| Crystal | Symmetry | System | Method | Result |
|---|---|---|---|---|
| tetragonal NbIr₂Zn | P4/mmm, No. 123 | (0 0 1) face | ML-RPBE | RPBE adsorption energy of C 2.31 eV |
| V2Co3Al | Cmmm | (010) surface | an ML model of the study of adsorption in HSE06+D4 (starting from r²SCAN's structures) | HSE06+D4 adsorption energy of sulfur -3.21 eV |
| tetragonal Zr₄BaN | I4₁md, No. 109 | (1 1 0) face | an ML model of the study of adsorption in HSE06 (starting from r²SCAN+rVV10's structures) | E_ads(O) from HSE06 -3.19 eV |
| Ba8Rh3Pt | R-3m | (12-38) surface | ML-RPBE | COOH adsorption energy using the revised PBE functional of Hammer, Hansen and Nørskov -1.54 eV |
| cubic Sr₄Te₃Ir₃O₁₈ | I23, No. 197 | (1 1 0) face | ML-RPBE | CH₃ adsorption energy using the revised PBE functional of Hammer, Hansen and Nørskov -0.03 eV |
| cubic Ag₇Sn | Fm-3m, No. 225 | (1 1 0) face | an ML model of the study of adsorption in HSE06 (starting from r²SCAN+rVV10's structures) | HSE06 adsorption energy of COOH -0.25 eV |
| Mg2Au6Al | P42/mnm | (110) surface | ML-RPBE | RPBE adsorption energy of O 0.19 eV |
| BaTi2Tc3 | P4/nmm | (111) surface | ML-RPBE | RPBE adsorption energy of N -1.72 eV |
| tetragonal WNi₉Si₂ | P4/mmm, No. 123 | (1 0 5) face | ML-RPBE | RPBE adsorption energy of H -0.73 eV |
| monoclinic La₃MnRuS₇ | P2₁, No. 4 | (0 0 1) face | ML-DFT-r2SCAN | E_ads(H) from r2SCAN -0.12 eV |
| trigonal CoNiB | P-3m1, No. 164 | (11-20) face | ML-DFT-r2SCAN | E_ads(H) from r2SCAN -0.70 eV |
| Cr2GaC | P63/mmc | (21-30) surface | ML-DFT-r2SCAN | E_ads(F) from r2SCAN -1.14 eV |
| orthorhombic ZnCu₄Ir₂Pt | Pmn2₁, No. 31 | (0 1 0) face | an ML model of the study of adsorption in HSE06 (starting from r²SCAN's structures) | E_ads(F) from HSE06 -0.06 eV |
| AgTa2Se3 | Immm | (010) surface | ML-RPBE | RPBE adsorption energy of S -0.43 eV |
| hexagonal Zr₃SiN₂ | P6₃/mmc, No. 194 | (10-12) face | an ML model of the study of adsorption in HSE06+D4 (starting from r²SCAN's structures) | HSE06+D4 adsorption energy of sulfur -3.34 eV |
| hexagonal CoNb₃S₆ | P6₃22, No. 182 | (10-10) face | ML-DFT-r2SCAN | E_ads(Cl) from r2SCAN -2.23 eV |
| cubic NbMn₄Ru | F-43m, No. 216 | (1 1 0) face | ML-RPBE | RPBE adsorption energy of O -1.64 eV |
| hexagonal Ti₂Co₇B₃ | P6/mmm, No. 191 | (11-22) face | ML-DFT-r2SCAN | E_ads(Cl) from r2SCAN -2.19 eV |
| orthorhombic Mg₃Al₈Si₃Ag₆P₁₆ | Amm2, No. 38 | (1 0 0) face | ML-DFT-r2SCAN | E_ads(O) from r2SCAN -0.78 eV |
| FeCoPt2 | I4/mmm | (213) surface | ML-RPBE | RPBE adsorption energy of H -0.35 eV |
| CaLaCrTiO6 | Pc | (010) surface | ML-RPBE | RPBE adsorption energy of H -0.54 eV |
| rhombohedral Cr₆Co₇ | R-3m, No. 166 | (0001) face | ML-RPBE | RPBE adsorption energy of H -0.66 eV |
| rhombohedral Pt₂SnCd | R-3m, No. 166 | (0001) face | ML-RPBE | CO adsorption energy using the revised PBE functional of Hammer, Hansen and Nørskov -0.62 eV |
| tetragonal ZrZnAl₂ | P4/mmm, No. 123 | (1 1 1) face | ML-RPBE | RPBE adsorption energy of Cl -1.55 eV |
| hexagonal Pt₃Os | P6₃/mmc, No. 194 | (10-11) face | ML-RPBE | RPBE adsorption energy of N -0.27 eV |
| orthorhombic CaNb₂O₄ | Pnma, No. 62 | (0 1 3) face | an ML model of the study of adsorption in HSE06 (starting from r²SCAN+rVV10's structures) | E_ads(H) from HSE06 -0.89 eV |
| cubic Ta₆PdGa | Pm-3, No. 200 | (2 0 1) face | ML-RPBE | OOH adsorption energy using the revised PBE functional of Hammer, Hansen and Nørskov 1.93 eV |
| orthorhombic SrCoO₂ | Cmcm, No. 63 | (0 1 0) face | ML-RPBE | RPBE adsorption energy of N 1.82 eV |
| orthorhombic W₂PtSi₆ | Immm, No. 71 | (0 1 0) face | ML-RPBE | CO adsorption energy using the revised PBE functional of Hammer, Hansen and Nørskov -1.24 eV |
| trigonal BaThPd₂P₂ | P-3m1, No. 164 | (0001) face | ML-RPBE | RPBE adsorption energy of H -0.32 eV |
| tetragonal RhCo₅Ga₄ | P4/mmm, No. 123 | (1 1 0) face | ML-RPBE | OH adsorption energy using the revised PBE functional of Hammer, Hansen and Nørskov 0.06 eV |
| monoclinic PtCu₃Si₄ | P2₁/m, No. 11 | (0 1 2) face | an ML model of the study of adsorption in HSE06 (starting from r²SCAN's structures) | HSE06 adsorption energy of CO -0.63 eV |